# Predictions of a model fitted to DFT for real and hypothetical materials

BaCuAgGe2 in I-4m2, Cu and Ag on each other's sites, charge: 0
functional: ML-r²SCAN
antisite pair formation energy (nearby sites): -0.04 eV

monoclinic Fe<sub>8</sub>Pt<sub>2</sub>Si in C2/m, Pt–Fe antisite pair, charge: 0
functional: ML-r²SCAN
antisite pair formation energy (nearby sites): 0.00 eV

tetragonal Sr<sub>10</sub>La<sub>3</sub>Cr<sub>9</sub>Ru<sub>12</sub>O<sub>42</sub> in P4mm, Cr–Ru antisite pair, charge: 0
functional: ML-r²SCAN
antisite pair formation energy (nearby sites): 0.16 eV

monoclinic CuCrSe<sub>4</sub> in P2<sub>1</sub>/c, Cu–Cr antisite pair, charge: 0
functional: ML-r²SCAN
antisite pair formation energy (nearby sites): 0.73 eV

tetragonal FeScTeO<sub>6</sub> in P4<sub>2</sub>nm, Sc–Te antisite pair, charge: 0
functional: ML-r²SCAN+U
antisite pair formation energy (nearby sites): 1.67 eV

GdMgNi3B in P6/mmm, Ni and Gd on each other's sites, charge: 0
functional: ML-r²SCAN
antisite pair formation energy (nearby sites): 3.56 eV

TaSbF10 in P-1, Ta and Sb on each other's sites, charge: 0
functional: ML-r²SCAN+rVV10
antisite pair formation energy (nearby sites): 0.26 eV

Y3Ni6Zn2 in Im-3m, Zn and Ni on each other's sites, charge: 0
functional: ML-r²SCAN
antisite pair formation energy (nearby sites): 0.70 eV

monoclinic Bi<sub>3</sub>CoO<sub>7</sub> in P2<sub>1</sub>, Bi–Co antisite pair, charge: 0
functional: ML-r²SCAN+U
antisite pair formation energy (nearby sites): 0.60 eV

SrFeAsO in P4/nmm, As and Fe on each other's sites, charge: 0
functional: ML-r²SCAN
antisite pair formation energy (nearby sites): 4.39 eV

orthorhombic RuSb<sub>2</sub> in Pnnm, Ru–Sb antisite pair, charge: 0
functional: ML-r²SCAN
antisite pair formation energy (nearby sites): 4.96 eV

HfWTe2 in P21/m, Hf and W on each other's sites, charge: 0
functional: ML-r²SCAN
antisite pair formation energy (nearby sites): 0.45 eV

triclinic SnMoO<sub>4</sub>F<sub>2</sub> in P-1, O–Mo antisite pair, charge: 0
functional: ML-r²SCAN+rVV10
antisite pair formation energy (nearby sites): 8.82 eV

rhombohedral Pb<sub>3</sub>W<sub>2</sub>O<sub>9</sub> in R-3m, O–Pb antisite pair, charge: 0
functional: ML-r²SCAN
antisite pair formation energy (nearby sites): 5.68 eV

monoclinic Ti<sub>4</sub>CN<sub>3</sub> in P2/c, C–N antisite pair, charge: 0
functional: ML-r²SCAN
antisite pair formation energy (nearby sites): 0.00 eV

ScTi2Cu4 in I4/mmm, Sc and Cu on each other's sites, charge: 0
functional: ML-r²SCAN
antisite pair formation energy (nearby sites): 1.87 eV

trigonal Na<sub>2</sub>HfP<sub>2</sub> in P-3m1, Na–Hf antisite pair, charge: 0
functional: ML-r²SCAN+rVV10
antisite pair formation energy (nearby sites): 1.46 eV

GeSnS4 in I-4, Ge and Sn on each other's sites, charge: 0
functional: ML-r²SCAN
antisite pair formation energy (nearby sites): 0.20 eV

FeTe2 in Pnnm, Fe and Te on each other's sites, charge: 0
functional: ML-r²SCAN
antisite pair formation energy (nearby sites): 4.65 eV

orthorhombic Bi<sub>2</sub>ZrO<sub>5</sub> in Fdd2, Bi–Zr antisite pair, charge: 0
functional: ML-r²SCAN
antisite pair formation energy (nearby sites): 1.00 eV

orthorhombic CaV<sub>2</sub>O<sub>6</sub> in Pnma, Ca–V antisite pair, charge: 0
functional: ML-r²SCAN
antisite pair formation energy (nearby sites): 3.73 eV

triclinic Ba<sub>3</sub>Si<sub>2</sub>B<sub>6</sub>O<sub>16</sub> in P-1, B–Si antisite pair, charge: 0
functional: ML-r²SCAN
antisite pair formation energy (nearby sites): 0.81 eV

BaZnSnS4 in Ama2, Sn and S on each other's sites, charge: 0
functional: ML-r²SCAN+rVV10
antisite pair formation energy (nearby sites): 4.43 eV

hexagonal MgPd<sub>3</sub>Co<sub>2</sub> in P6<sub>4</sub>22, Mg–Pd antisite pair, charge: 0
functional: ML-r²SCAN
antisite pair formation energy (nearby sites): 0.52 eV

orthorhombic Bi<sub>3</sub>NbO<sub>7</sub> in Cmcm, Bi–Nb antisite pair, charge: 0
functional: ML-r²SCAN
antisite pair formation energy (nearby sites): 1.35 eV

orthorhombic RaTm<sub>2</sub>O<sub>4</sub> in Pnma, Ra–Tm antisite pair, charge: 0
functional: ML-r²SCAN
antisite pair formation energy (nearby sites): 2.69 eV

rhombohedral La<sub>3</sub>Ni<sub>7</sub>Al<sub>2</sub> in R-3m, La–Ni antisite pair, charge: 0
functional: ML-r²SCAN
antisite pair formation energy (nearby sites): 2.53 eV

Hf6IrTe2 in P-62m, Te and Hf on each other's sites, charge: 0
functional: ML-r²SCAN
antisite pair formation energy (nearby sites): 2.94 eV

orthorhombic CsLi<sub>2</sub>Hf<sub>7</sub>Fe<sub>4</sub>N<sub>4</sub> in Cmme, Hf–Cs antisite pair, charge: 0
functional: ML-r²SCAN
antisite pair formation energy (nearby sites): 4.16 eV

orthorhombic Mn<sub>2</sub>HgS<sub>3</sub> in Fdd2, Hg–Mn antisite pair, charge: 0
functional: ML-r²SCAN
antisite pair formation energy (nearby sites): 0.14 eV

orthorhombic CoPaS<sub>3</sub> in Pnma, Co–Pa antisite pair, charge: 0
functional: ML-r²SCAN
antisite pair formation energy (nearby sites): 2.85 eV

tetragonal Mo<sub>8</sub>Cr in I4/mmm, Cr–Mo antisite pair, charge: 0
functional: ML-r²SCAN
antisite pair formation energy (nearby sites): -0.06 eV